tetragonal CaLaRh2N2 (space group No. 115) by ML-r2SCAN → interband ε2 (1.25 eV) 12.8